{"formula": "rhombohedral Cd2RuCl6", "sg": "R-3", "case": "(10-10) surface", "xc": "ML-r²SCAN+rVV10", "ionisation energy [eV]": 5.75}